# Estimates from a network trained on simulations for possibly hypothetical materials (not first-principles results)

We ran ML-r2SCAN shifted to the HSE06 gap on AuRh(SO$_{4}$)$_{2}$ (space group C2/m, No. 12) and found that its onset of direct absorption at 10 per μm is 3.5 eV. We ran ML-DFT-r2SCAN on Ti3PdPt2Sn3 (space group P-62m) and found that its elastic constant (C33) is 194 GPa. We ran ML-DFT-r2SCAN on Sr$_{8}$MgCu$_{3}$Ir$_{4}$O$_{24}$ (space group P$\bar{1}$, No. 2) and found that its elastic constant (C12) is 98 GPa. We ran ML-r2SCAN+rVV10 on a-Si$_{0.53}$Ba$_{0.45}$Sr$_{0.02}$O$_{0.846}$N$_{0.456}$ (remark: a learned potential made the glass) and found that its mean coordination of the cations is 5.4. We ran ML-DFT-r2SCAN on MgCr$_{14}$Ga$_{2}$Pd$_{9}$Pt$_{12}$ (space group R$\bar{3}$m, No. 166) and found that its spin polarisation of current is 5 %. We ran ML-DFT-r2SCAN on Na(Ge2H5O2P)(PO3) (space group Cc) and found that its vibrational free energy (100 K) is 135 meV/atom. When Si$_{8}$H$_{24}$Cl$_{4}$Se$_{2}$Pb (space group Cmc2$_{1}$, No. 36) is calculated with ML-r2SCAN+rVV10, the isochoric specific heat at 298 K is 0.66 J/(g K). When Y$_{2}$PtTe$_{2}$ (space group R$\bar{3}$m, No. 166) is calculated with ML-DFT-r2SCAN, the Poisson ratio is 0.31. We ran ML-DFT-HSE06 on Ga$_{2}$Al$_{10}$O$_{17}$(11$\bar{2}$0) surface (space group R3m, No. 160) (from the bulk band edges) and found that its electron affinity is 1.7 eV. We ran ML-r2SCAN+rVV10 on Rb$_{2}$PaBr$_{7}$ (space group C2/c, No. 15) and found that its formation energy with spin-orbit coupling is -1.8 eV/atom. We ran ML-DFT-r2SCAN on Ca5Co10As6N4 (space group Pmmm) and found that its size of the spin polarisation at Fermi level is 1 %. We ran ML-DFT-r2SCAN on Bi$_{3}$W$_{2}$LaO$_{12}$ (space group P1, No. 1) and found that its hole density of states mass is 6 m_e. We ran ML-r2SCAN+rVV10 on P$_{2}$Se$_{3}$(0001) surface (space group R$\bar{3}$m, No. 166) (from the bulk band edges) and found that its electron affinity is 4.7 eV. When orthorhombic AlO$_{2}$H(100) on chalcopyrite CaGeN$_{2}$(100) is calculated with ML-r2SCAN+rVV10 with HSE06 band edges, the conduction offset (film less substrate) is 1.5 eV. When the junction between Cd$_{0.8125}$Zn$_{0.1875}$Se and In$_{0.0625}$Al$_{0.6875}$Ga$_{0.25}$As$_{0.5625}$Sb$_{0.4375}$, (001) orientation, at the in-plane lattice constant of InP is calculated with ML-HSE06 + SOC, the predicted first layer's gap is 1.4 eV. We ran ML-r2SCAN+rVV10 on RbReH$_{2}$Br$_{8}$ (space group P$\bar{1}$, No. 2) and found that its distance to the next valence band of its spin is 0.06 eV.